compound & theory & remark & unrelaxed W$_{ad}$ [J/m^2] \\
\hline
largely disordered LaRe gate electrode on a-ZrO$_2$ & ML-r²SCAN & a learned potential made the glass & 4.12 \\
CuRe on amorphous HfSiO4 & ML-r²SCAN & a learned potential made the glass & 0.87 \\
crystalline IrAl gate electrode on a-Al$_2$O$_3$ & ML-r²SCAN & a learned potential made the glass & 2.40 \\
BaTa on amorphous ZrO2 & ML-r²SCAN & a learned potential made the glass & 2.66 \\
crystalline Hf$_3$TaN$_4$ gate electrode on a-HfSiO$_4$, with 2 interfacial O atoms per nm² & ML-r²SCAN & a learned potential made the glass & 2.95 \\
largely disordered Ti$_3$Au gate electrode on a-Al$_2$O$_3$, with 4.5 interfacial O atoms per nm² & ML-r²SCAN & a learned potential made the glass & 2.99 \\
crystalline TiWC$_2$ gate electrode on a-HfSiO$_4$, with 2 interfacial O atoms per nm² & ML-r²SCAN & a learned potential made the glass & 1.80 \\
Zr$_3$La gate electrode on a-ZrO$_2$ & ML-r²SCAN & a learned potential made the glass & 3.61 \\
Rh$_3$Sn gate electrode on a-Al$_2$O$_3$ & ML-r²SCAN & a learned potential made the glass & 0.81 \\
crystalline Zr$_3$Nb gate electrode on a-Al$_2$O$_3$ & ML-r²SCAN & a learned potential made the glass & 3.98 \\
W$_3$Mn gate electrode on a-HfO$_2$, with 4.5 interfacial O atoms per nm² & ML-r²SCAN & a learned potential made the glass & 3.13 \\
YZr gate electrode on a-HfSiO$_4$ & ML-r²SCAN & a learned potential made the glass & 2.88 \\
crystalline Nb$_3$Pt gate electrode on a-HfO$_2$ & ML-r²SCAN & a learned potential made the glass & 3.28 \\
crystalline RuZn on amorphous SiO2 & ML-r²SCAN & a learned potential made the glass & 0.55 \\
crystalline W$_3$Au gate electrode on a-HfO$_2$ & ML-r²SCAN & a learned potential made the glass & 2.71 \\
crystalline AlNb gate electrode on a-Al$_2$O$_3$ & ML-r²SCAN & a learned potential made the glass & 2.19 \\